Estimated by a model fitted to DFT

At the estimated r2SCAN level, Cl_O with a neighbouring V_O, q = +3 in rock-salt MgO shows a migration barrier of 2.23 eV. According to estimated HSE06, a complex of C in place of one Ca atom and Hf at a Ca site in fluorite CaF2 has a binding energy with the Fermi level at the conduction band's bottom of 2.14 eV. According to ML-estimated HSE06, substitutional Pt on the Ge site with substitutional Sn on the Ge site as its nearest neighbour in germanium (remark: shallow levels aren't counted) has an energy of the 0/-1 transition above the valence band top of 0.51 eV. At the estimated HSE06 level, Sc on Al's site next to Y on Al's site in α-Al2O3 (R-3c) shows a binding energy (positive if they attract) (between neutral defects) of 0.11 eV. At the ML-r2SCAN level, vacancy-mediated Y_Sc (V_Sc partner) carrying total charge -3 in Sc2O3 (Ia-3) (bixbyite) shows a migration barrier of 2.82 eV. According to surrogate HSE06, C_O bound to a nearest-neighbour O vacancy [0] in Y3Al5O12 (garnet) has a migration enthalpy of 1.8 eV. According to ML-predicted HSE06, one Fe atom in place of a host Al atom adjacent to one S atom in place of a host N atom in wurtzite AlN has a binding energy (positive if they attract) (Fermi level at mid-gap) of 0.6 eV. At the surrogate HSE06 level, a single As vacancy and Sr at a site normally held by Ga side by side in ZB GaAs (remark: shallow levels aren't counted) shows a thermodynamic +2/0 level above the valence band of 0.29 eV. According to estimated HSE06, Mn at a site normally held by Ga in the first coordination shell of the As_O substitutional defect in InGaZnO4 (P2/m) (an ordered alloy) has a binding energy with the Fermi level at mid-gap of 0.65 eV. At the estimated HSE06 level, the O vacancy paired with a Ga interstitial in β-Ga2O3 shows a pair binding energy (v_O(0) + Ga_i(+1) → v_O–Ga_i(+1)) of 1.12 eV. According to ML-estimated HSE06, a Ti_i interstitial beside a W_Sr substitution in tetragonal SrTiO3 (I4/mcm) (remark: shallow levels aren't counted) has a (+1/0) level measured from the valence band maximum of 3.29 eV. According to ML-estimated HSE06, Ga on Se's site next to Zn on W's site in bulk 2H-WSe2 has a binding energy associated with Ga_Se(-1) + Zn_W(-2) → Ga_Se–Zn_W(-3) of 0.03 eV. At the ML-HSE06 level, Mn on Si's site next to interstitial N in zircon, ZrSiO4 (remark: shallow levels aren't counted) shows a thermodynamic charge transition level (0/-1) from the valence band of 3.13 eV. At the ML-estimated HSE06 level, a single Sb atom replacing Ga and the C-on-N substitution on neighbouring sites in wurtzite GaN shows an energy released by the reaction C_N(-1) + Sb_Ga(+2) → C_N–Sb_Ga(+1) of 1.55 eV. At the surrogate HSE06 level, the nearest-neighbour pair of the Na_i defect and Si on the C sublattice in cubic diamond (C) shows a binding energy (Fermi level at the conduction band's bottom) of -0.18 eV. According to estimated HSE06, Ar_i^0 in Y2O3 (Ia-3) (bixbyite) has a rate-limiting migration barrier of 1.33 eV. At the ML-HSE06 level, Si on the Ce sublattice immediately neighbouring one Sn atom in place of a host Ce atom in ceria (CeO2) shows a stabilization energy of the pair in Si_Ce(+1) + Sn_Ce(0) → Si_Ce–Sn_Ce(+1) of 0.36 eV. According to ML-predicted HSE06, the Pt_Si-F_i pair in 4H-SiC (remark: shallow levels aren't counted) has a 0/-1 transition level relative to the CBM (downward) of 1.89 eV. According to ML-predicted HSE06, the nearest-neighbour pair of a single Cu interstitial and substitutional N on the O site in hexagonal La2O3 has a binding energy (positive if they attract) (N_O(-1) + Cu_i(-1) → N_O–Cu_i(-2)) of 0.32 eV. At the ML-predicted HSE06 level, As on the Sn site paired with an interstitial vanadium atom in romarchite (SnO) (remark: shallow levels aren't counted) shows a (2+/+) double donor level above the valence band of 0.59 eV. At the ML-estimated HSE06 level, a single Mg atom replacing Ti in the first coordination shell of Na at an interstitial site in anatase TiO2 shows a binding energy (positive if they attract) (Fermi level at the conduction band's bottom) of 0.36 eV. According to surrogate HSE06, La on Hf's site next to P on Hf's site in monoclinic HfO2 (remark: shallow levels aren't counted) has a 0/-2 level below the conduction band minimum of 1.35 eV. At the surrogate HSE06 level, the Ni interstitial as a nearest neighbour of Nb substituting for Mo in bulk 2H-MoS2 (remark: shallow levels aren't counted) shows a location of ε(0/-1) above the valence band edge of 1.2 eV. According to ML-predicted HSE06, the 1NN complex of the Zr_B substitutional defect with I substituting for As in cubic BAs (F-43m) has a stabilization energy of the pair in I_As(0) + Zr_B(+1) + 2 e⁻ → I_As–Zr_B(-1) of 0.56 eV.